Neither calculated nor measured, every value below is a machine-learned model's estimate of what the named method would find. Some random noise has been added.

We consider Mn on Ce's site next to interstitial O in ceria (CeO2), for which the surrogate HSE06 binding energy (positive if they attract) (between neutral defects) is 1.8 eV.
As for a vanadium interstitial defect next to a Nb interstitial defect in elemental silicon (Si), the pair binding energy (neutral pair from neutral constituents, positive = bound) with surrogate HSE06 comes out at about 0.8 eV.
According to surrogate r²SCAN, the segregation energy per atom (most stable interface position minus a position inside the semiconductor) for VGe₂ (CrSi2 type) on SiGe(100) with a single Zn atom replacing Si at the interface (remark: an idealized interface) equals -1.4 eV.
The entry for a fluorine–nickel defect pair (F_As–Ni_B) in cubic BAs records the surrogate HSE06 complex binding energy (energy cost of separating the pair) for neutral pair from neutral constituents as about 1.6 eV.
Entry for the Hf-on-W substitution in the first coordination shell of an extra Mo atom on the monolayer in WS₂ monolayer: surrogate HSE06 pair binding energy (neutral charge states, negative if unbound) = 2.1 eV.
The table lists the surrogate HSE06 binding energy Eb (energy released on pairing) for neutral defects for a pair made of a Sr-on-Ge substitution and a Ru-on-Ge substitution in zinc-blende SiGe (atomically ordered alloy) as 0.7 eV.
The surrogate HSE06 result for the pair binding energy (neutral pair from neutral constituents, > 0 is attractive) of Mo on Ge's site next to Zn on Ge's site in diamond-cubic Ge (Fd-3m) is -0.20 eV.
Based on surrogate r2SCAN+rVV10, the work of separation (relaxed, with the impurity staying on whichever surface gives the lower energy) for In(101) on MoB₂(10-14) with a sheet density of 3.2e14 F atoms per cm² trapped beneath the film (remark: this method has passed no lab check, and failed one on pairs that react) is estimated at 1.44 J m⁻².
For a system consisting of a Fe–B defect pair (Fe<sub>i</sub>–B<sub>In</sub>) in CuAu-I ordered In<sub>0.5</sub>Ga<sub>0.5</sub>As (P-4m2, No. 115, alloy with ordered site occupancy), the surrogate HSE06 E<sub>b</sub> for neutral defects (> 0 is attractive) is about 1.63 eV.
For the segregation energy (final minus initial energy as the dopant leaves the semiconductor interior for the best interface site) of Ni at an interstitial site at the ScGe/Si(100) interface (remark: an idealized interface), surrogate r²SCAN yields -1.01 eV.
For the binding energy (positive if they attract) (between neutral defects) for the (Nb_Ge + Fe_i) complex in diamond-cubic germanium (Fd-3m), the surrogate HSE06 value is 1.44 eV.
Applied to Cu on Si(111) with Sb on the Si sublattice at the interface (remark: an idealized interface), surrogate r²SCAN gives the dopant segregation energy (best interface site relative to the semiconductor interior, negative if the interface is preferred) as -1.2 eV.
The surrogate r²SCAN value of the energy of segregation (dopant at the optimal interface site minus dopant in the semiconductor) for one Mn atom in an interstitial position at the junction of ZrNi₂Ga and Ge(110) (remark: an idealized interface) is -2.6 eV.
Surrogate r²SCAN interfacial segregation energy (energy at the preferred interface site, taking the semiconductor interior as zero) for interstitial vanadium at the interface of Bi on Ge(100) (remark: an idealized interface): -1.0 eV.
Applied to Zn occupying one Si site at the interface between ScRh and SiGe(110) (remark: an idealized interface), surrogate r²SCAN gives the bulk-to-interface segregation energy as -1.0 eV.
In surrogate r2SCAN+rVV10, the interfacial work of separation (both surfaces relaxed, impurity retained by the one that binds it more strongly) associated with Ni(001) bonded to MgO(001) with 5.1 Ti atoms per square nanometre in between (remark: this method failed a lab check: a work of adhesion's change between two substrates) is 1.2 J m⁻².
For a system consisting of the Ti-Mg pair (Ti_i–Mg_Hf) in o-hafnium(IV) oxide (Pca21, no. 29), the surrogate HSE06 association energy for neutral defects (positive = bound) is 7.1 eV.
